| crystal | space group | method | mean electron effective mass [electron masses] |
|---|---|---|---|
| CaHf<sub>2</sub>O<sub>5</sub> | P2<sub>1</sub>/c, no. 14 | ML-r2SCAN | 1.60 |
| ZnV<sub>2</sub>O<sub>4</sub> | C2/c, no. 15 | ML-r2SCAN+U | 10.6 |
| Li<sub>7</sub>Lu<sub>2</sub>B<sub>9</sub>O<sub>20</sub> | P2/m, no. 10 | ML-r2SCAN | 0.70 |
| Ba<sub>2</sub>Mn(OH)<sub>6</sub> | P2<sub>1</sub>/c, no. 14 | ML-r2SCAN+U | 0.45 |
| Ba<sub>2</sub>ZrH<sub>8</sub> | Pnma, no. 62 | ML-r2SCAN | 1.60 |
| RaGaPaO<sub>5</sub> | C2/c, no. 15 | ML-r2SCAN | 31 |
| Tl<sub>2</sub>HgBr<sub>8</sub> | C2/m, no. 12 | ML-r2SCAN+rVV10 | 0.37 |
| Rb3RhCl6 | P21/c | ML-r2SCAN+rVV10 | 2.9 |
| GdZn2SnAsO8 | P21/c | ML-r2SCAN | 0.35 |
| C<sub>5</sub>H<sub>8</sub>Cu<sub>2</sub>N<sub>4</sub> | Pna2<sub>1</sub>, no. 33 | ML-r2SCAN+rVV10 | 1.89 |
| C18H36N8O8S2 | P-1 | ML-r2SCAN+rVV10 | 8.3 |
| Ca2SiS4 | Fddd | ML-r2SCAN | 0.69 |
| KNaTlGaF<sub>6</sub> | P4<sub>2</sub>/mmc, no. 131 | ML-r2SCAN+U | 0.82 |
| CsK<sub>2</sub>MgCl<sub>5</sub> | Immm, no. 71 | ML-r2SCAN+rVV10 | 0.46 |
| Si<sub>2</sub>Ge<sub>2</sub>S<sub>5</sub> | P2<sub>1</sub>2<sub>1</sub>2<sub>1</sub>, no. 19 | ML-r2SCAN+rVV10 | 0.91 |
| LuNbO3 | P63/mcm | ML-r2SCAN | 1.48 |
| LiNiVO4 | Imma | ML-r2SCAN+U | 3.9 |
| RhSCl | P3m1, no. 156 | ML-r2SCAN | 1.23 |
| AgAuSb<sub>2</sub>Te<sub>4</sub> | C2/c, no. 15 | ML-r2SCAN | 0.220 |
| CuCrZrSe<sub>4</sub> | Imma, no. 74 | ML-r2SCAN | 0.38 |
| Y<sub>9</sub>Sc<sub>2</sub>Ga<sub>9</sub>N<sub>20</sub> | C2/m, no. 12 | ML-r2SCAN, without spin-orbit coupling, over all directions | 0.53 |
| Sr<sub>3</sub>MnHf<sub>2</sub>O<sub>9</sub> | P-3m1, no. 164 | ML-r2SCAN+U | 2.19 |
| CaCd<sub>4</sub>F<sub>10</sub> | I4/mmm, no. 139 | ML-r2SCAN | 0.46 |
| CsCrAs2Se6S | C2 | ML-r2SCAN+rVV10 | 1.25 |
| CoNi<sub>2</sub>SnBiO<sub>7</sub> | P-1, no. 2 | ML-r2SCAN+U | 7.0 |
| SnS<sub>3</sub> | P-1, no. 2 | ML-r2SCAN+rVV10 | 0.43 |
| Tb<sub>4</sub>TiCu<sub>4</sub>Te<sub>2</sub>SeO<sub>4</sub> | P-1, no. 2 | ML-r2SCAN | 1.30 |
| ScSbTe<sub>3</sub> | Pnma, no. 62 | ML-r2SCAN | 0.60 |
| Cs<sub>4</sub>Sb<sub>2</sub>TeAs<sub>5</sub> | C2/c, no. 15 | ML-r2SCAN+rVV10 | 1.05 |
| Ca9Cd5HgTeSe14 | Cm | ML-r2SCAN+rVV10 | 0.247 |
| KBiCdSe<sub>3</sub> | Cmcm, no. 63 | ML-r2SCAN+rVV10 | 0.277 |
| RbTlSnS3 | C2/m | ML-r2SCAN+rVV10, without spin-orbit coupling, over all directions | 0.90 |